| crystal | space group | method | work function Φ [eV] |
|---|---|---|---|
| rhombohedral Ti2Ta2C3O(01-12) surface | R-3m | ML-r2SCAN | 3.6 |